Estimated by a model fitted to DFT

Task: estimate the estimated r2SCAN+rVV10 result for Fm-3m Cu(110) on Cmcm LaRh(001).
Answer: work of separation 2.65 J/m²

Q: What does estimated r2SCAN+rVV10 give for F-43m TiPtGe(110) on I-42m Cu2ZnSiTe4(110)?
A: The work of separation is 1.74 J/m².

Task: estimate the estimated r2SCAN+rVV10 result for the 1T'-MoTe2 (001)/FeB-type ZrGe (001) interface.
Answer: work of separation 0.84 J/m²

Q: What does estimated r2SCAN+rVV10 give for TiAl (101) on a TiC (001) substrate (remark: this method has passed no lab check, and failed one on pairs that react)?
A: The work of separation is 2.89 J/m².

Task: estimate the estimated r2SCAN+rVV10 result for the cubic Rb2SnCl6 (110)/cubic CdS (110) interface.
Answer: work of separation 0.22 J/m²

Q: What does estimated r2SCAN+rVV10 give for AgMg (110) on a Ni2Si (101) substrate (remark: this method has passed no lab check, and failed one on pairs that react)?
A: The work of separation is 2.58 J/m².

Q: What does estimated r2SCAN+rVV10 give for Ru(0001) on V2C(111) (ζ-Fe2N structure) (remark: this method has passed no lab check, and failed one on pairs that react)?
A: The work of separation is 4.45 J/m².

Task: estimate the estimated r2SCAN+rVV10 result for the CsCl-type TmTl (111)/hexagonal Tc (10-10) interface.
Answer: work of separation 3.32 J/m²

Task: estimate the estimated r2SCAN+rVV10 result for the orthorhombic Sr2Sn (001)/monoclinic LaVO4 (010) interface.
Answer: work of separation 0.9 J/m²

Q: What does estimated r2SCAN+rVV10 give for the orthorhombic CrB (111)/cubic TbHg (111) interface?
A: The work of separation is 3.05 J/m².

Q: What does estimated r2SCAN+rVV10 give for the tetragonal Ca2ZnN2 (001)/tetragonal ZrO2 (100) interface?
A: The work of separation is 2.06 J/m².

Q: What does estimated r2SCAN+rVV10 give for Fddd TiSi2(001) on Immm V3B4(112)?
A: The work of separation is 3.9 J/m².

Task: estimate the estimated r2SCAN+rVV10 result for the hexagonal Ti (0001)/orthorhombic V2B3 (010) interface.
Answer: work of separation 5.25 J/m²

Task: estimate the estimated r2SCAN+rVV10 result for the PbFCl-type BaHBr (001)/orthorhombic Sr3GeO (010) interface.
Answer: work of separation 0.37 J/m²

Task: estimate the estimated r2SCAN+rVV10 result for CuZn (110) on a LaAlO3 (10−10) substrate (remark: this method failed a lab check: a work of adhesion's change between two substrates).
Answer: work of separation 0.82 J/m²

Task: estimate the estimated r2SCAN+rVV10 result for the tetragonal CuAu (110)/hexagonal TiB2 (0001) interface.
Answer: work of separation 4.59 J/m²